Neural-network predictions (not simulated directly):

We ran ML-r2SCAN+rVV10 on P42/mnm ZnF2(101) on I41md NbP(001), fit 2 (remark: this method failed a lab check) and found that its ideal work of separation is 2.64 J/m2.
When R3c BiAlO3(11-20) on Fd-3m C(100), fit 2 is calculated with ML-r2SCAN+rVV10 (remark: this method failed a lab check), the ideal work of separation is 3.47 J/m2.
When SrNbO3 (010) [Pnma] on top of OsAs2 (010) [Pnnm] is calculated with ML-r2SCAN+rVV10 (remark: this method failed a lab check), the ideal work of separation is 1.61 J/m2.
We ran ML-r2SCAN+rVV10 on InAs (110) [F-43m] on top of Si (100) [Fd-3m], fit 3 (remark: this method failed a lab check) and found that its ideal work of separation is 1.52 J/m2.
When TbNiSb (100) [F-43m] on top of RuO2 (110) [P4_2/mnm] is calculated with ML-r2SCAN+rVV10 (remark: this method failed a lab check), the ideal work of separation is 2.52 J/m2.
When CsBr (100) [Pm-3m] on top of Cu (100) [Fm-3m], fit 3 is calculated with ML-r2SCAN+rVV10 (remark: this method failed a lab check), the ideal work of separation is 0.57 J/m2.
We ran ML-r2SCAN+rVV10 on Pmn21 WTe2(001) on Fd-3m MgCu2(111) (remark: this method failed a lab check) and found that its ideal work of separation is 1.09 J/m2.
We ran ML-r2SCAN+rVV10 on R-3m CdCl2(0001) on P63/mmc GaSe(0001) (remark: this method failed a lab check) and found that its ideal work of separation is 0.20 J/m2.
We ran ML-r2SCAN+rVV10 on Hf3Te2 (001) [I4/mmm] on top of Nb3Au (100) [Pm-3n] (remark: this method failed a lab check) and found that its ideal work of separation is 1.52 J/m2.
When TaP (101) [I4_1md] on top of RbHoSe2 (10-14) [R-3m] is calculated with ML-r2SCAN+rVV10 (remark: this method failed a lab check), the ideal work of separation is 0.99 J/m2.
When CoGe (001) [C2/m] on top of ZnV2O6 (001) [C2/m], fit 2 is calculated with ML-r2SCAN+rVV10 (remark: this method failed a lab check), the ideal work of separation is 1.58 J/m2.
When I4/mcm Mo5Si3(100) on Pm-3m MgAu(110) is calculated with ML-r2SCAN+rVV10 (remark: this method failed a lab check), the ideal work of separation is 2.58 J/m2.